Estimates, from a fitted model

For each compound: ML-estimated volume per atom [Å³]; ML-estimated melting point [kelvin]; ML-estimated thermal conductivity [W/(m K)]
HoZn5 | 17.28 1202 34.6
Ca3H10NBr | 11.42 913 1.85
LuCo2O4 | 10.89 2080 5.8
Co2GeSe4 | 19.01 1102 2.08
SrCrBiF | 22.4 1322 2.30
triclinic LuAg4I3O11 [No. 2] | 15.35 907 0.57
Li3PrAs2 | 18.62 1564 2.61
GdSr2NbO6 | 14.25 2462 2.25